Surrogate-model predictions

{"compound": "LiTl(100) [Pm-3m]/ZrO2(11-1) [P21/c] interface", "method": "ML-r2SCAN+rVV10", "remark": "this method failed a lab check: work of separation", "interfacial work of separation [J m-2]": 1.22}
{"compound": "P213 PdGa(110) on P-1 Mg2V2O7(010)", "method": "ML-r2SCAN+rVV10", "remark": "this method failed a lab check: work of separation", "interfacial work of separation [J m-2]": 0.64}
{"compound": "Tc(0001) [P63/mmc]/Ni2B(101) [I4/mcm] interface", "method": "ML-r2SCAN+rVV10", "interfacial work of separation [J m-2]": 4.89}
{"compound": "Cmcm TaB(111) on I4/mmm TiAl3(101)", "method": "ML-r2SCAN+rVV10", "interfacial work of separation [J m-2]": 4.07}
{"compound": "NiSi2(110) [Fm-3m]/CuTe(001) [Pmmn] interface", "method": "ML-r2SCAN+rVV10", "interfacial work of separation [J m-2]": 0.48}
{"compound": "Pm-3m TiIr3(111) on F-43m InSb(100)", "method": "ML-r2SCAN+rVV10", "remark": "this method failed a lab check: work of separation", "interfacial work of separation [J m-2]": 2.42}
{"compound": "Fm-3m LiCl(100) on Fm-3m ScN(100)", "method": "ML-r2SCAN+rVV10", "interfacial work of separation [J m-2]": 0.43}
{"compound": "SmRh(110) [Pm-3m]/Sr3GeO(100) [Pnma] interface", "method": "ML-r2SCAN+rVV10", "remark": "this method failed a lab check: work of separation", "interfacial work of separation [J m-2]": 1.15}